Machine-learning estimates for possibly hypothetical materials (not calculations):

formula; symmetry; system; theory; VBM depth below vacuum [eV]
Sr6CuHf(BO3)6; R-3, no. 148; (11-20) slab; ML-r²SCAN; 3.63
SrCuScTe2Se; Cmcm, no. 63; (130) slab; ML-r2SCAN+rVV10; 4.34